Estimates for ideal, clean interfaces

| formula | method | remark | result |
|---|---|---|---|
| P4/nmm ZrSiSe(001) on Fm-3m TbN(100) | ML-r2SCAN+rVV10 | this method failed a lab check: work of separation | ideal work of separation (W_sep) 0.8 J m-2 |
| ZnCl2(100) [Pna21] covered by CaCrO4(100) [I41/amd] | ML-r2SCAN+rVV10 | - | ideal work of separation (W_sep) 0.7 J m-2 |
| KBr(110) [Fm-3m] covered by Ag3Sn(100) [Pmmn] | ML-r2SCAN+rVV10 | this method failed a lab check: work of separation | ideal work of separation (W_sep) 0.3 J m-2 |
| NdCuS2(001) [P21/c] covered by Li3Sb(110) [Fm-3m] | ML-r2SCAN+rVV10 | - | ideal work of separation (W_sep) 0.8 J m-2 |
| Ir(001) bonded to Al-terminated 211 MAX-structured Ti2AlC(0001) | ML-r2SCAN+rVV10 | this method has passed no lab check, and failed one on pairs that react | separation work 5.8 J m-2 |
| SnSe2(0001) [P-3m1] covered by Ta3B2(110) [P4/mbm] | ML-r2SCAN+rVV10 | this method failed a lab check: work of separation | ideal work of separation (W_sep) 3.4 J m-2 |
| YSi2(001) [I41/amd] covered by PdTe(10-11) [P63/mmc] | ML-r2SCAN+rVV10 | - | ideal work of separation (W_sep) 1.9 J m-2 |
| Mo(110) [Im-3m] covered by CoPt(001) [P4/mmm] | ML-r2SCAN+rVV10 | - | ideal work of separation (W_sep) 5.6 J m-2 |
| R-3m LiRhO2(10-14) on C2/c Ba2ZnO3(001) | ML-r2SCAN+rVV10 | - | ideal work of separation (W_sep) 1.2 J m-2 |
| Li3TaO4(001) [C2/c] covered by TiB2(10-12) [P6/mmm] | ML-r2SCAN+rVV10 | this method failed a lab check: work of separation | ideal work of separation (W_sep) 2.1 J m-2 |
| R-3m Bi(0001) on F-43m AlSb(111)A | ML-r2SCAN+rVV10 | this method failed a lab check: work of separation | ideal work of separation (W_sep) 0.5 J m-2 |
| Nb4O5(100) [P42/nmc] covered by Nb5B6(010) [Cmmm] | ML-r2SCAN+rVV10 | - | ideal work of separation (W_sep) 4.6 J m-2 |
| Ho2O2Se(0001) [P-3m1] covered by GaN(100) [F-43m] | ML-r2SCAN+rVV10 | - | ideal work of separation (W_sep) 1.9 J m-2 |
| Sr3V2O8(01-12) [R-3m] covered by GaN(11-20) [P63mc] | ML-r2SCAN+rVV10 | - | ideal work of separation (W_sep) 1 J m-2 |
| TiSi2(021) [Cmcm] covered by LaMg3(110) [Fm-3m] | ML-r2SCAN+rVV10 | - | ideal work of separation (W_sep) 2.4 J m-2 |
| Ir(111) [Fm-3m] covered by Ta2Ni(110) [I4/mcm] | ML-r2SCAN+rVV10 | - | ideal work of separation (W_sep) 6.2 J m-2 |
| W2B(101) [I4/mcm] covered by Mo(111) [Im-3m] | ML-r2SCAN+rVV10 | - | ideal work of separation (W_sep) 5.4 J m-2 |
| Na2Se(111) [Fm-3m] covered by TiRu(111) [Pm-3m] | ML-r2SCAN+rVV10 | this method failed a lab check: work of separation | ideal work of separation (W_sep) 0.9 J m-2 |
| Fm-3m Co(111) on I4/mmm SrGa4(103) | ML-r2SCAN+rVV10 | - | ideal work of separation (W_sep) 2.8 J m-2 |
| Nb3Pt(110) [Pm-3n] covered by W(100) [Pm-3n] | ML-r2SCAN+rVV10 | - | ideal work of separation (W_sep) 5.4 J m-2 |
| P-3m1 HfTe2(0001) on R-3m RbSmO2(10-14) | ML-r2SCAN+rVV10 | this method failed a lab check: work of separation | ideal work of separation (W_sep) 0.5 J m-2 |
| P2/c InNbO4(010) on Cmcm MgTi2O5(110) | ML-r2SCAN+rVV10 | - | ideal work of separation (W_sep) 1.5 J m-2 |
| CdO(100) [Fm-3m] covered by Ba3GeO(010) [Pnma] | ML-r2SCAN+rVV10 | - | ideal work of separation (W_sep) 1 J m-2 |
| Fm-3m Co2MnSi(110) on Pnnm CrB4(101) | ML-r2SCAN+rVV10 | - | ideal work of separation (W_sep) 3.8 J m-2 |